Machine-learning estimates for real and hypothetical materials.

ML-r2SCAN run on C1 Mg6 Zr2 (R-3m) finished: predicted VBM–CBM gap = 0.0 eV